Zr3Cu on amorphous HfSiO4 was studied in ML-r2SCAN (remark: a learned potential made the glass; this method failed a lab check), where its effective work function equals 3.9 eV. UV3P3Ru3Pt4 in No. 111 was studied in ML-r2SCAN, where its shear modulus equals 87 GPa. K3Na2Sr3Ta4Mo4O24 in No. 123 was studied in ML-r2SCAN, where its formation energy equals -2.7 eV per atom. Ti2Fe4PtSb in No. 123 was studied in ML-r2SCAN, where its bulk modulus equals 149 GPa. Within ML-HSE06 + SOC, Si0.625Ge0.375/Si0.75Ge0.25 on Si0.75Ge0.25(001) (remark: this method failed a lab check) is found to have a hole barrier from the first layer into the second of 0.1 eV. CaSb2O6 in Ama2 was studied in ML-r2SCAN, where its static dielectric constant equals 11. La2ZrO5 in No. 160 was studied in ML-r2SCAN, where its hole mass equals 3.1 m_e. Within ML-r2SCAN+rVV10 with HSE06 band edges, the point defect Eu_Ag in Ag3NbS4 in No. 215 (remark: further charges may be stable) is found to have a transition level above valence band (+1/0) of 1.3 eV. The point defect O_i in CaTi2O2(PO4)2 in No. 14 was studied in ML-r2SCAN with HSE06 band edges (remark: further charges may be stable), where its transition level above valence band (+1/0) equals 1.9 eV. Within ML-r2SCAN+rVV10, amorphous Ge38In62 (remark: a learned potential made the glass) is found to have a Young's modulus of 48 GPa. the Fe3Co3Ni2(212) surface in No. 47 was studied in ML-PBEsol, where its surface energy equals 2.7 J/m². Fd-3m Ag2MoO4(111) on Fm-3m SrS(100) was studied in ML-r2SCAN+rVV10 with HSE06 band edges, where its valence offset (film less substrate) equals -0.6 eV.